Output of a DFT surrogate for known or invented materials.

crystal & symmetry & method & intraband plasma frequency [eV] \\
\hline
WRh5Zn4 & P4/mmm & ML-r²SCAN & 5.38 \\